Estimated by a model fitted to DFT

| Formula | Functional | Remark | Work of separation W_sep [J m-2] |
|---|---|---|---|
| cubic YMg(111)/orthorhombic PtGe₂(101) stack | estimated r2SCAN+rVV10 | - | 3.03 |
| hexagonal Ru(10-11)/cubic Ca₃PN(100) stack | estimated r2SCAN+rVV10 | this method failed a lab check: work of separation | 2.14 |
| rutile-structured SiO₂(100) with an Os(0001) overlayer | estimated r2SCAN+rVV10 | this method failed a lab check: a work of adhesion's change between two substrates | 0.46 |
| hexagonal PtSb(10-11)/cubic Fe₃Al(100) stack | estimated r2SCAN+rVV10 | - | 3.68 |
| W-terminated WC(0001) with a K(110) overlayer | estimated r2SCAN+rVV10 | this method has passed no lab check, and failed one on pairs that react | 1.04 |
| P-6m2 TaN(10-10) on Cmce LaOS(201) | estimated r2SCAN+rVV10 | this method failed a lab check: work of separation | 1.2 |
| orthorhombic Cu₃Sn(021)/orthorhombic IrSi(101) stack | estimated r2SCAN+rVV10 | - | 2.39 |
| monoclinic As₂Te₃(100)/tetragonal NdOCl(001) stack | estimated r2SCAN+rVV10 | - | 0.21 |
| tetragonal V₃S(101)/tetragonal ZrH₂(101) stack | estimated r2SCAN+rVV10 | - | 2.61 |
| monoclinic Sr₂Ru₃O₁₀(10-1)/tetragonal SmSF(001) stack | estimated r2SCAN+rVV10 | this method failed a lab check: work of separation | 1.08 |
| orthorhombic ScGe(010)/rhombohedral Ni₃C(10-14) stack | estimated r2SCAN+rVV10 | - | 3.63 |
| R-3m SnSb2Te4(0001) on Fm-3m Rb2Te(111) | estimated r2SCAN+rVV10 | - | 0.22 |
| C54-structured TiSi₂(001) with a Li(110) overlayer | estimated r2SCAN+rVV10 | this method has passed no lab check, and failed one on pairs that react | 1.73 |
| hexagonal AlB₂(0001)/cubic ScB₁₂(110) stack | estimated r2SCAN+rVV10 | - | 3.15 |
| Cu(111) on MgAl2O4(001) (spinel structure) | estimated r2SCAN+rVV10 | this method failed a lab check: a work of adhesion's change between two substrates | 0.75 |
| monoclinic Pt₃Si(110)/monoclinic TaON(100) stack | estimated r2SCAN+rVV10 | this method failed a lab check: work of separation | 1.5 |
| trigonal Ti₃O(0001)/cubic Li₂O(111) stack | estimated r2SCAN+rVV10 | this method failed a lab check: work of separation | 1.06 |
| cubic Pd(111)/hexagonal Ti₂GaN(0001) stack | estimated r2SCAN+rVV10 | - | 5.77 |
| B-terminated MoB₂(0001) with a Mo(110) overlayer | estimated r2SCAN+rVV10 | this method has passed no lab check, and failed one on pairs that react | 4.8 |
| R-3m KHoS2(0001) on P-421m BaS3(100) | estimated r2SCAN+rVV10 | - | 0.51 |
| hexagonal LiPd(10-11)/orthorhombic P₂O₅(100) stack | estimated r2SCAN+rVV10 | this method failed a lab check: work of separation | 0.84 |
| cubic V₃Sn(110)/SiO₂(100) [P4₁2₁2] stack | estimated r2SCAN+rVV10 | this method failed a lab check: work of separation | 3.55 |
| cubic LaPt₂(111)/orthorhombic Cr₃C₂(001) stack | estimated r2SCAN+rVV10 | - | 3.02 |
| orthorhombic ZrSi₂(001)/rhombohedral PtCoO₂(0001) stack | estimated r2SCAN+rVV10 | - | 6.06 |